Estimates, from a fitted model

# ML-estimated highest phonon frequency [cm^-1]; ML-estimated Debye temperature θ_D [kelvins]; ML-estimated melting point [K]
MnFe$_2$CoO$_6$ (manganese iron cobalt oxide) [#14], 664, 530, 1500
Ru$_{0.73}$C$_{0.27}$O$_2$, 1327, 480, 1400
CdKTeO$_3$Cl, 664, 220, 1000
MnOsO3, 639, 410, 1600
VS$_{3.4}$Se$_{0.6}$, 521, 220, 770
ErAsO4, 899, 440, 1900
Sr$_{0.36}$Ca$_{0.64}$FeO$_2$ (strontium calcium iron oxide), 646, 420, 1800
AgSrBS$_3$, 861, 250, 1100
K2SnF6, 576, 260, 980
Zn$_3$Li$_6$Si$_3$B$_2$O$_{15}$, 1244, 570, 1400
K$_2$CsIn$_{0.98}$Ce$_{0.02}$F$_6$, 514, 250, 1300
Ga$_6$HoPO$_{13}$, 1025, 510, 1800
V$_2$Te$_6$Ni, 270, 170, 1100
Na$_4$O$_6$ (sodium oxide), 905, 400, 720
P$_{0.01}$As$_{0.99}$F$_5$, 853, 170, 210
RbIF$_6$, 569, 170, 500
ZrKSeN, 557, 330, 1600
BaTe2Se4, 224, 160, 820
Gd$_2$BSb$_3$, 461, 230, 1500
Co$_3$Nd$_2$Te$_6$ (cobalt neodymium telluride), 212, 220, 1400
NiH4In6Cl2O2, 1677, 210, 720
Fe3Al2Br8, 433, 150, 680
LaCrN0.57O2.43, 747, 490, 2300
Cr$_{0.6}$CdIr$_{1.4}$S$_4$ (chromium cadmium iridium sulfide), 391, 260, 1600
NdSn5Ir, 193, 230, 1300
Sr$_2$DyVO$_6$ (strontium dysprosium vanadium oxide), 833, 420, 2200
GdCl1.4H0.6, 692, 230, 1200
NaIr$_4$InS$_8$ (sodium iridium indium sulfide), 400, 260, 1600
PtTe$_{0.7}$Sn$_{0.3}$, 189, 170, 1200
Er2Si4P6C, 638, 410, 1600
Sm$_2$P$_2$PbS$_9$, 577, 240, 1200
CLiNO7Y4, 1417, 440, 1900